# Surrogate-model predictions (not calculations)

Formula, Symmetry, Case, Functional, Remark, Result
a-SiO2/a-HfO2 interface with Pm–Tl oxide interlayer (cation ratio 75:25), -, -, ML-r2SCAN meta-GGA, a learned potential made the glass; this method failed a lab check; the HfO2 is largely crystalline, threshold voltage shift -0.71 V
LiBH3, P21/c, "B vacancy, in the growth that favours it most", ML-r2SCAN with HSE06 band edges, further charges may be stable, formation energy ΔEf with the Fermi level at the center of the bandgap 2.0 eV
amorphous Se25Mg14Te61, -, -, ML-r2SCAN+rVV10, a learned potential made the glass, formation energy per atom (E_form) -0.2 eV atom⁻¹
Nb2In2CoIr2 intermetallic, I4/mmm, (103) surface, ML-r2SCAN meta-GGA, -, vacuum work function 4.3 eV
TaSbO5, P21/c, "O vacancy, in the growth that favours it most", ML-r2SCAN with HSE06 band edges, further charges may be stable, formation energy ΔEf with the Fermi level at the center of the bandgap 1.1 eV
hexagonal close-packed Os, -, (10-12) surface, ML-RPBE, -, H adsorption energy (RPBE) -0.5 eV
ZrCoNi2P, Pmmn, -, ML-r2SCAN+rVV10, -, heat of formation -0.7 eV atom⁻¹
Y2MgO2Se2, P-4m2, -, ML-HSE06 hybrid DFT, -, electronic dielectric constant 5.1
MnIr(LuO3)2, P-1, "(11-1) surface, from the bulk band edges", ML-HSE06 hybrid DFT, -, ionisation energy 5.0 eV
amorphous Hf54Ti22Sn19In5 oxide, -, -, ML-r2SCAN+rVV10, a learned potential made the glass, formation energy per atom (E_form) -3.2 eV atom⁻¹
"β-Al0.5In0.25Ga1.25O3/β-AlInxGa1−xO3 (x = 0.25) heterojunction, strained to β-Al0.75In0.5Ga0.75O3 (010)", -, -, an ML model of a dielectric-dependent hybrid+SOC, this method failed a lab check, barrier height for electrons going from β-Al0.5In0.25Ga1.25O3 to β-AlIn0.25Ga0.75O3 0.4 eV
Zr3Cu3Ni7As22 (zirconium copper nickel arsenide), Immm, -, ML-r2SCAN+rVV10, -, bulk modulus 122 GPa
Li4Ti3Cr2O11 (lithium titanium chromium oxide), I41/amd, at T = 300 K, ML-r2SCAN+U, -, isotopically pure lattice thermal conductivity 7 W/m·K
GeAu12Bi3, Pmm2, -, ML-r2SCAN meta-GGA, -, shear modulus G 14 GPa
Sr2TeF2, I4/mmm, interstitial H, ML-r2SCAN with HSE06 band edges, further charges may be stable, acceptor ionization energy (0/-1) 1.4 eV
TlSe(110) [I4/mcm] deposited on Gd2O3(110) [Ia-3], -, -, ML-r2SCAN+rVV10 with HSE06 band edges, 4f levels left out, barrier height for holes going from TlSe to Gd2O3 2.1 eV
Mg3WO6 (magnesium tungsten oxide), R-3, "Nb dopant on a W site (Nb_{W}), in the growth environment that most promotes this defect", ML-r2SCAN with HSE06 band edges, further charges may be stable, formation energy ΔEf with the Fermi level at the center of the bandgap 0.9 eV
Zr4TaC4 (zirconium tantalum carbide), I4/m, -, ML-r2SCAN meta-GGA, -, resistivity ρ at 300 K 31 μΩ-cm
1L SnO on a Pt(110) electrode, -, -, ML-r2SCAN+rVV10, -, unrelaxed work of separation W_sep 3.0 J m-2
Ta2C(0001) [P-3m1] on a ZnSiN2(010) [Pna21] substrate, -, -, ML-r2SCAN+rVV10 with HSE06 band edges, this method failed a lab check, ΦBn 1.9 eV
Ca4Sc7Ge10Au12, I4mm, -, ML-r2SCAN+rVV10, -, shear modulus G 43 GPa
"SrHfxTi1−xO3 (x = 0.75)/PbTiO3 heterojunction, strained to La0.5Y0.5Ga0.25Sc0.75O3 (001)", -, -, an ML model of a dielectric-dependent hybrid+SOC, this method failed a lab check, barrier height for electrons going from SrHf0.75Ti0.25O3 to PbTiO3 -1.1 eV
"P-3m1 HfS2(0001) on Cmcm Ta3N5(001), fit 2", -, -, ML-r2SCAN+rVV10 with HSE06 band edges, -, barrier height for holes going from HfS2 to Ta3N5 -1.3 eV
CsRbSn2P2 (cesium rubidium tin phosphide), P21/m, "Sn interstitial migration, ion charge: 2, path: the easiest", ML-r2SCAN on a learned potential's paths, -, migration barrier 0.4 eV
Ba3Sc4O9 (barium scandium oxide), R-3m, Eu dopant on a Ba site (Eu_{Ba}), ML-HSE06 hybrid DFT, further charges may be stable, (+1/0) charge transition level above the VBM 2.4 eV
GeRh3, R-3m, -, ML-DFT (PBEsol), -, bulk modulus 249 GPa
YAu contact to GaP(110), -, -, ML-r2SCAN with HSE06 band edges, this method failed a lab check, ΦBn 1.0 eV
amorphous Te50Mg38Ag12 oxide, -, -, ML-r2SCAN meta-GGA, a learned potential made the glass, static relative permittivity εr 15
Nb3Sb2 (niobium antimonide), I4/mmm, (112) surface, ML-r2SCAN meta-GGA, -, specific surface energy 1.1 J m-2
"a-Se-As-Ge (23 at.% As and 18 at.% Ge, balance Se)", -, -, an ML model of a learned potential, -, density 4.1 g/cm3
Ti-terminated TiB2(0001)–Ni(001) interface, -, -, ML-r2SCAN+rVV10, this method failed a lab check, work of separation (WoS) 5.7 J m-2
amorphous silicon strontium lanthanum oxide (Si0.52Sr0.26La0.22O1.63), -, -, ML-HSE06 hybrid DFT, a learned potential made the glass, estimated band gap (tail states included) 5.6 eV